Approximate values from a learned model for known or invented materials:

We ran ML-r²SCAN with HSE06 band edges on calcium-site dysprosium (Dy_Ca) in clinopyroxene CaMgGe2O6 (remark: further charges may be stable; 4f levels left out) and found that its (+1/0) defect level above the top of the valence band is 4.83 eV.
We ran ML-r²SCAN+rVV10 on the (0001) surface plane of Er2Pb(SeO4)2 [R-3m] (from the bulk band edges) (remark: 4f levels left out) and found that its ionisation energy is 5.70 eV.
We ran ML-r²SCAN+U on CuFe(AsS4)2 [R3] and found that its effective mass of electrons is 2.9 m₀.
When N on Ba's site in BaB38N38 [P-1] is calculated with ML-HSE06 (remark: further charges may be stable), the acceptor ionization energy (0/-1) is 1.39 eV.